Approximate values: calculated results with some random noise added.

Result for a vacancy on the nitrogen sublattice paired with gallium incorporated on the aluminum sublattice (VN–GaAl) in wurtzite AlN, approximate PBE0 level, E_bind (positive means attraction) for Ga_{Al}[0] + V_{N}[-1] → (Ga_{Al}–V_{N})[-1]: 1.12 eV.
Density functional theory with approximate DFT-HSE06 puts the migration barrier along [0 0 1] for boron hopping between interstitial positions in monoclinic HfO2 (P2_1/c, no. 14, triply positive) at 0.43 eV.
With the approximate DFT-HSE06 functional, the metastable trap depth Ec − Et (+2/+1) for phosphorus incorporated on the germanium sublattice paired with phosphorus incorporated on the germanium sublattice (PGe–PGe) in hexagonal GeO2 works out to 0.15 eV.
Approximate r²SCAN (VASP, relaxed, k points: 4) | a-Ti0.50Si0.50/Si (contact sample 1, dopant: Ga_Si, plane 5, site 2, NN: 4 Si) | electron SBH shift | 0.87 eV
